These notes report only estimates from a machine-learned model of what the named methods would give, not calculations or measurements. Some random noise has been added.

Method: ML-predicted hybrid DFT (HSE06); property: binding energy (neutral defects, energy cost of separating the pair); structure: N on Se's site next to interstitial H in zinc-blende ZnSe (F-43m); value: 4.1 eV.
In this work, the segregation energy (dopant energy at the best interface site minus that inside the semiconductor) for Mo at an interstitial site where TiSe (relaxed from COD 1538229) meets Si(001) (remark: an idealized interface) at the ML-predicted DFT (r2SCAN) level is -1.5 eV.
The short answer is that the ML-predicted hybrid DFT (HSE06) binding energy (positive if they attract) (between neutral defects) for a complex of the Ru interstitial and N at the Si position in zinc-blende SiGe (alloy with ordered site occupancy) is 1.04 eV.
Checked the ML-predicted hybrid DFT (HSE06) interstitial trapping energy for the dopant-decorated vacancy S3V in diamond-cubic Ge (#227) after capturing a single Zr interstitial (remark: all defects neutral) and got 3.0 eV.
According to ML-predicted DFT (r2SCAN), the segregation energy (final minus initial energy as the dopant leaves the semiconductor interior for the best interface site) for interstitial Cu sitting between the Os film and the Ge(001) surface (remark: an idealized interface) equals -1.7 eV.
